Surrogate-model predictions

ML-estimated r2SCAN+rVV10 predicts that the B2 NdHg(110)/CaF2-type NiSi2(111) interface has a work of separation of 2.4 J/m². ML-estimated r2SCAN+rVV10 gives the body-centered tetragonal Pa(101)/scheelite-type CaZnF4(001) interface (remark: this method failed a lab check: work of separation) a work of separation of 2.22 J/m².